{"formula": "Ba6ScInHg4O18", "sg": "No. 99", "xc": "ML-HSE06", "estimated E_g [eV]": 0.25}
{"formula": "CsBiMgTe3", "sg": "No. 11", "xc": "ML-GW (G0W0 from r2SCAN)", "estimated E_g [eV]": 2.17}
{"formula": "MoV2Te2Se4", "sg": "Pc", "xc": "ML-HSE06", "estimated E_g [eV]": 0.17}
{"formula": "Cs3Nd(AsO4)2", "sg": "No. 11", "xc": "ML-HSE06", "remark": "4f levels left out", "estimated E_g [eV]": 5.81}
{"formula": "KRb3Ba2O4", "sg": "No. 166", "xc": "ML-HSE06", "estimated E_g [eV]": 2.90}
{"formula": "SrLa2Si3O10", "sg": "Cmcm", "xc": "ML-HSE06", "estimated E_g [eV]": 6.36}
{"formula": "K3CuTa4O12", "sg": "No. 137", "xc": "ML-HSE06", "estimated E_g [eV]": 1.82}
{"formula": "Pb2Ga2O7", "sg": "No. 36", "xc": "ML-HSE06", "estimated E_g [eV]": 1.53}
{"formula": "Ba3SrSi2", "sg": "Ibam", "xc": "ML-HSE06", "estimated E_g [eV]": 0.18}
{"formula": "Ba3V4O13", "sg": "No. 15", "xc": "ML-HSE06", "estimated E_g [eV]": 4.81}
{"formula": "K10HgSc8GeS20", "sg": "P2/m", "xc": "ML-GW (G0W0 from r2SCAN)", "estimated E_g [eV]": 1.93}
{"formula": "Ba2PuSnO6", "sg": "No. 225", "xc": "ML-HSE06", "estimated E_g [eV]": 3.11}
{"formula": "GeClF3", "sg": "No. 36", "xc": "ML-HSE06+D3", "estimated E_g [eV]": 6.51}
{"formula": "CsBe2GaS4", "sg": "No. 121", "xc": "ML-HSE06", "estimated E_g [eV]": 3.85}
{"formula": "C4H11NO3S", "sg": "No. 14", "xc": "ML-HSE06", "estimated E_g [eV]": 7.36}
{"formula": "B2TeF6", "sg": "No. 152", "xc": "ML-HSE06", "estimated E_g [eV]": 2.30}